Estimates, from a fitted model

Columns: ML-estimated energy gap [eV]; ML-estimated Young's modulus [GPa]; ML-estimated melting temperature [K]
Cs2GdI6Na: 3.4, 16.6, 909
Ba2Cu2O2Se2Zn: 2.2, 93, 1474
Ca0.5Ba0.5TiO3: 3.4, 216, 1980
CePTe: 0.64, 85, 1681
K2Ag3Sb3Se7: 1.6, 27.2, 786
Dy4O4Se3: 1.8, 101, 1885
Cu2ZnSn0.38Si0.62S4 (I-4, no. 82): 2.2, 87, 1322
Na0.2Li0.8Cl (Fm-3m, no. 225): 8.8, 45.5, 858
Fe3O7Sb: 2.2, 226, 1665
Te0.95W0.05O2: 3.4, 58, 997
Be2Ge: 0.9, 209, 1567
K4Zr3Se14.98S0.02: 1.8, 33.4, 1029
Zr0.41Hf0.59O2: 5.2, 261, 2848
Mg0.1Ni0.9O: 3.9, 234, 2069
Cl4RbTl: 3.4, 12.5, 577
Ca1.9Mg0.1CuO2Cl2: 2.0, 86, 1323
RbFe0.4Co0.6Cl3: 3.0, 27.8, 769
Zn0.9Mn0.1Se: 2.8, 68, 1543
BiTbOSe2: 0.73, 77, 1455
Na2InS3: 2.9, 39.0, 1007
La3Cu0.85Ag0.15GeSe7: 2.0, 73, 1449
Dy3TeBr3O6: 3.4, 80, 1653
Si0.7Ge0.3C (F-43m, no. 216): 2.6, 425, 2526
CuS2Zr: 1.4, 90, 1442
AsCaCsSe4 (Pnma, no. 62): 1.9, 22.2, 913
PrTe3Yb: 0.79, 58, 1602
Sn0.4Mn0.6O: 2.2, 79, 1354
KSb0.5As0.5P2S6: 2.7, 24.9, 763
CeLuSe3 (Cmcm, no. 63): 1.2, 81, 1826
Li2CdGe1.98Si0.02Se6: 2.3, 39.9, 932
Sn0.68Ca0.32Se: 0.9, 64, 1210
Cd0.4Zn0.6Se: 2.2, 60, 1471